ML estimates for real and hypothetical materials:

rhombohedral AcTl2CsI6 (No. 146) by ML-DD-r²SCANH with spin-orbit coupling → excess of the least direct gap over the band gap by DD-r2SCANH 0.054 eV
orthorhombic GaFeSr2Se5 (No. 36) by ML-r²SCAN+rVV10 and r²SCAN → largest shear thickness coupling k2 1.1 %
orthorhombic Rh3BaBAs (No. 63) by ML-DFT (r2SCAN) → lowest plasma frequency 1.64 eV
tetragonal IrVSi (No. 113) by ML-DFT (r2SCAN) → volume 14.2 Å³ per atom
tetragonal Co2SrO2(0 0 1) (No. 141) by ML-DFT (r2SCAN) → filled surface states above valence top 0.148 eV
tetragonal Tl2TeBr2Cl4 (No. 87) by ML-r²SCAN+rVV10 → electron mass (in the ab plane) 0.96 m_e
monoclinic Ni2IrMg8 (No. 12) by ML-DFT (r2SCAN) → wavelength (dip in reflectance) 582 nm
monoclinic ZnP2S6 (No. 14) by ML-r²SCAN+rVV10 → hole density of states mass 2.76 m_e